RuGa$_{2}$ (010) covered by scandium trialuminide (111) by ML-r²SCAN+rVV10 → shortest distance across 2.51 Å
chromium disilicide (10$\bar{1}$0) covered by dizirconium silicide (101) by ML-r²SCAN+rVV10 → shortest distance across 2.35 Å